These calculated values have been blurred a little, so none is exact.

Going by approximate HSE06 + SOC, the electron barrier from the first layer into the second for the interface of CdTe with ZnxCd1−xTe (x = 0.25) on a (110) CdTe substrate should be 0.1 eV.
For the electron barrier from the first layer into the second of the interface of CdxMg1−xSe (x = 0.625) with CdSe1−xTex (x = 0.1875) on a (001) Hg0.5625Cd0.4375Se substrate, approximate HSE06 + SOC yields about -0.20 eV.
The predicted electron barrier from the first layer into the second for the interface of Al0.625Ga0.375As0.75Sb0.25 with Al0.75Ga0.25As0.375Sb0.625 on a (001) InP substrate, using approximate HSE06 + SOC, is about 0.45 eV.
For the interface of AlxGa1−xAs (x = 0.3125) with GaAs1−xSbx (x = 0.125) on a (110) GaAs substrate, the electron barrier from the first layer into the second at the approximate HSE06 + SOC level of theory is about -0.03 eV.
In the case of the interface of CdS1−xSex (x = 0.5625) with AlSb on a (110) GaSb substrate (remark: this method failed a lab check: barrier for electrons), the electron barrier from the first layer into the second from approximate HSE06 + SOC is 1.21 eV.
[approximate HSE06 + SOC] The electron barrier from the first layer into the second for the interface of GaAs with AlAs1−xSbx (x = 0.1875) on a (001) AlP0.5625Sb0.4375 substrate is 0.1 eV.
The electron barrier from the first layer into the second obtained with approximate HSE06 + SOC for the interface of AlAs1−xPx (x = 0.0625) with InxGa1−xP (x = 0.4375) on a (001) GaAs substrate is about -0.01 eV.
Result for the interface of GaAs1−xSbx (x = 0.875) with AlSb on a (001) GaSb substrate, approximate HSE06 + SOC level, electron barrier from the first layer into the second: 0.9 eV.
When BaHf0.25Sn0.75O3/BaSnO3 on BaHf0.25Sn0.75O3(001) (remark: this method failed a lab check: barrier for electrons) is treated with approximate dielectric-dependent hybrid + SOC, the electron barrier from the first layer into the second is about -1.49 eV.
Within the approximate HSE06 + SOC approximation, the electron barrier from the first layer into the second for Zn0.25Mg0.75S/ZnS0.1875Se0.8125 on Zn0.25Mg0.75S(001) takes the value -0.17 eV.
